Machine-learning estimates, not calculations

{"compound": "cubic TbZn(100) on top of orthorhombic Sc2S3(001)", "method": "ML-predicted r2SCAN+rVV10", "remark": "this method failed a lab check: work of separation", "separation work [J m-2]": 2.09}